Estimates, from a fitted model

For each compound: ML-estimated highest phonon frequency [cm-1]; ML-estimated modulus of compression [GPa]
Ti$_{2.4}$Sn$_{0.6}$Se$_4$ = 301 60
Dy$_3$PbO$_3$F$_5$ = 570 108
NdFeSe0.25Te0.75O6 = 776 139
Yb3TaSe2Cl2O4 = 610 78
CrSeCl = 333 22.6
LuCu$_2$Ge$_2$ = 292 107
SrNiBr$_3$F$_{13}$ = 631 20.8
La$_2$MnNiO$_6$Pb$_{0.092}$Ba$_{0.008}$ = 661 154
Cu$_{1.96}$S$_{0.95}$Te$_{0.05}$ = 322 83
CsMnC$_2$ = 1561 37.3
Cd$_{0.26}$Zn$_{0.74}$Se = 223 61
Rb$_5$CrP$_2$O$_8$F$_2$ = 1106 46.4
Fe0.05Cr1.95O3 = 676 229
WGa$_2$ = 265 160
Hf3Rh4Bi4 (I-42m) = 203 130
Al$_{0.25}$Zn$_{0.75}$ = 268 78
Rb2LiN = 639 16.9
EuV$_2$O$_5$ = 901 67
NF$_2$ = 1625 6.0
FeSiS3 = 601 41.6
Sr$_4$SbPO = 346 49.4
Sr2Cu2Sb2O = 342 59
NdP$_2$IO$_9$ = 1163 59
SmAsSe4 = 283 38.1